Sr<sub>2</sub>La<sub>4</sub>YIn<sub>5</sub> (space group Cmmm)
functional: ML-DFT-r2SCAN
Drude plasma frequency: 2.37 eV